Learned estimates of DFT results for known or invented materials:

We ran ML-HSE06 hybrid DFT on MnH2Cl6 in C2/c and found that its estimated minimum vertical gap between the valence and conduction bands is 1.84 eV.
When C8H13CdCl2La5O4 in P-1 is calculated with ML-HSE06 hybrid DFT, the estimated minimum vertical gap between the valence and conduction bands is 4.09 eV.
When C2H4LiO5N in P21/c is calculated with ML-r2SCAN+rVV10, the estimated minimum vertical gap between the valence and conduction bands is 4.24 eV.
We ran ML-HSE06 hybrid DFT on Ba2SiH18C2N4Cl6 in C2/c and found that its estimated minimum vertical gap between the valence and conduction bands is 6.39 eV.
When Ce3Al2Ag3S10 in R-3 is calculated with ML-HSE06 hybrid DFT, the estimated minimum vertical gap between the valence and conduction bands is 2.32 eV.
When Sr2GeSbP in R-3 is calculated with ML-HSE06 hybrid DFT, the estimated minimum vertical gap between the valence and conduction bands is 1.10 eV.
When SrZn3O4 in Pm-3m is calculated with ML-HSE06 hybrid DFT, the estimated minimum vertical gap between the valence and conduction bands is 2.88 eV.
We ran ML-HSE06 hybrid DFT on LiAs4 in C2/c and found that its estimated minimum vertical gap between the valence and conduction bands is 1.35 eV.
When Rb2Ra3CeSc2SnS10 in P-1 is calculated with ML-HSE06 hybrid DFT, the estimated minimum vertical gap between the valence and conduction bands is 1.58 eV.
When NaScO2 in I-42d is calculated with ML-r2SCAN meta-GGA, the estimated minimum vertical gap between the valence and conduction bands is 4.59 eV.
When Yb2O2(OH)3 in Cm is calculated with ML-HSE06 hybrid DFT, the estimated minimum vertical gap between the valence and conduction bands is 3.98 eV.
When Ca2ScIn2GaO8 in C2/m is calculated with ML-HSE06 hybrid DFT, the estimated minimum vertical gap between the valence and conduction bands is 3.96 eV.
When NaZrAsTe in R3m is calculated with ML-HSE06 hybrid DFT, the estimated minimum vertical gap between the valence and conduction bands is 1.35 eV.
When Ba16Cu15AuO24 in Cm is calculated with ML-r2SCAN meta-GGA, the estimated minimum vertical gap between the valence and conduction bands is 1.91 eV.
We ran ML-r2SCAN meta-GGA on HgPb2Se3 in Imm2 and found that its estimated minimum vertical gap between the valence and conduction bands is 0.82 eV.
We ran ML-HSE06 hybrid DFT on C10H16I2N2O2 in P21/c and found that its estimated minimum vertical gap between the valence and conduction bands is 3.95 eV.
We ran ML-GW (G0W0 from r2SCAN) on Sr3CaB8O16 in P2 and found that its estimated minimum vertical gap between the valence and conduction bands is 8.38 eV.
We ran ML-HSE06 hybrid DFT on RbHCl in C2/m and found that its estimated minimum vertical gap between the valence and conduction bands is 6.79 eV.
We ran ML-r2SCAN meta-GGA on CsKWO4 in P21/m and found that its estimated minimum vertical gap between the valence and conduction bands is 5.39 eV.
We ran ML-r2SCAN meta-GGA on Li2CrO4 in R-3 and found that its estimated minimum vertical gap between the valence and conduction bands is 3.24 eV.
We ran ML-HSE06 hybrid DFT on RbKGeC2 in P41212 and found that its estimated minimum vertical gap between the valence and conduction bands is 2.31 eV.
We ran ML-r2SCAN meta-GGA on TiAs2O7 (titanium pyroarsenate) in P21/c and found that its estimated minimum vertical gap between the valence and conduction bands is 3.48 eV.
We ran ML-r2SCAN+U on CaCdAlGaO5 in P212121 and found that its estimated minimum vertical gap between the valence and conduction bands is 2.76 eV.
We ran ML-HSE06 hybrid DFT on Ca2PN3 in Cmce and found that its estimated minimum vertical gap between the valence and conduction bands is 3.93 eV.
We ran ML-r2SCAN+U on Sr6ThO8 in Fm-3m and found that its estimated minimum vertical gap between the valence and conduction bands is 4.12 eV.
When Sr4TcN5 in I4 is calculated with ML-HSE06 hybrid DFT, the estimated minimum vertical gap between the valence and conduction bands is 2.06 eV.
When PbHg2O4 in C2/m is calculated with ML-HSE06 hybrid DFT, the estimated minimum vertical gap between the valence and conduction bands is 1.29 eV.
We ran ML-HSE06 hybrid DFT on KInBr2 in P4/mmm and found that its estimated minimum vertical gap between the valence and conduction bands is 2.06 eV.
When Cd3RuO4F2 in Cmc21 is calculated with ML-HSE06 hybrid DFT, the estimated minimum vertical gap between the valence and conduction bands is 2.15 eV.
When C6H6RbNO3S in P-1 is calculated with ML-HSE06 hybrid DFT, the estimated minimum vertical gap between the valence and conduction bands is 4.69 eV.
When Ba2Mg2Bi2O in I4/mmm is calculated with ML-HSE06 hybrid DFT, the estimated minimum vertical gap between the valence and conduction bands is 0.70 eV.
We ran ML-HSE06 hybrid DFT on C10H6Cl3LiN6 in P-1 and found that its estimated minimum vertical gap between the valence and conduction bands is 4.61 eV.